compound & space group & functional & effective mass (holes) [m0] \\
\hline
HgSeF$_{6}$ & P$\bar{1}$ & ML-DFT-r2SCAN & 1.44 \\
CsHgFe$_{2}$Cl$_{8}$ & P$\bar{1}$ & ML-r2SCAN+U+rVV10 & 16.9 \\
InY(AsSe$_{4}$)$_{2}$ & I$\bar{4}$m2 & ML-DFT-r2SCAN & 1.14 \\
Cu$_{2}$ZnO$_{4}$ & Pbcm & ML-DFT-r2SCAN & 3.01 \\